ML estimates for real and hypothetical materials (not calculations):

## cubic PbTe(100) on orthorhombic SrZnO₂(101)
ML-r²SCAN+rVV10 with HSE06 band edges results
E_v(PbTe) - E_v(SrZnO₂): 1.71 eV

## cubic ScNiBi(110) on orthorhombic antiperovskite Ba₃GeO(010)
ML-r²SCAN+rVV10 with HSE06 band edges results
E_v(ScNiBi) - E_v(Ba₃GeO): 0.22 eV

## monoclinic XeF₃(10-1) on cubic MgAl₂O₄(110)
ML-r²SCAN+rVV10 with HSE06 band edges results
E_v(XeF₃) - E_v(MgAl₂O₄): -0.20 eV

## cubic C(110) on MoSi2-type OsAl₂(101)
ML-r²SCAN+rVV10 with HSE06 band edges results
E_v(C) - E_v(OsAl₂): -0.86 eV

## Fm-3m K2PdCl6(111) on F-43m CdS(110)
ML-r²SCAN+rVV10 with HSE06 band edges results
E_v(K₂PdCl₆) - E_v(CdS): -1.34 eV

## cubic SrF₂(111) on spinel Co₃O₄(100)
ML-r²SCAN+rVV10 with HSE06 band edges results
E_v(SrF₂) - E_v(Co₃O₄): -3.23 eV

## Fm-3m CdF2(111) on P42/mnm ZnF2(100)
ML-r²SCAN+rVV10 with HSE06 band edges results
E_v(CdF₂) - E_v(ZnF₂): -0.25 eV

## cubic KMgF₃(100) on Pb₂ZrMnO₆(100) [I4mm] [perovskite (110)], lattice match 2
ML-r²SCAN+rVV10 with HSE06 band edges results
E_v(KMgF₃) - E_v(Pb₂ZrMnO₆): -4.02 eV

## tetragonal CuBSe₂(103) on rhombohedral NaNO₃(10-11), lattice match 2
ML-r²SCAN+rVV10 with HSE06 band edges results
E_v(CuBSe₂) - E_v(NaNO₃): 3.23 eV

## rhombohedral GaF₃(10-14) on monoclinic LaNbO₄(110)
ML-r²SCAN+rVV10 with HSE06 band edges results
E_v(GaF₃) - E_v(LaNbO₄): -3.88 eV

## zinc-blende AlSb(110) on tetragonal K₂PtCl₄(201), lattice match 2
ML-r²SCAN+rVV10 with HSE06 band edges results
E_v(AlSb) - E_v(K₂PtCl₄): 2.09 eV

## orthorhombic Ba₂ZnSb₂(010) on ferroelectric orthorhombic ZrO₂(100)
ML-r²SCAN+rVV10 with HSE06 band edges results
E_v(Ba₂ZnSb₂) - E_v(ZrO₂): 4.29 eV

## tetragonal BaSrTi₂O₆(100) [perovskite (110)] on tetragonal ZrO₂(100), lattice match 2
ML-r²SCAN+rVV10 with HSE06 band edges results
E_v(BaSrTi₂O₆) - E_v(ZrO₂): 0.35 eV

## P4/nmm LaOBr(001) on F-43m GaP(110)
ML-r²SCAN+rVV10 with HSE06 band edges results
E_v(LaOBr) - E_v(GaP): -2.06 eV

## scheelite-type CaZnF₄(112) on orthorhombic GeSe(100)
ML-r²SCAN+rVV10 with HSE06 band edges results
E_v(CaZnF₄) - E_v(GeSe): -5.09 eV

## SiO₂(101) [P4₁2₁2] on cubic MgSe₂(110)
ML-r²SCAN+rVV10 with HSE06 band edges results
E_v(SiO₂) - E_v(MgSe₂): -3.10 eV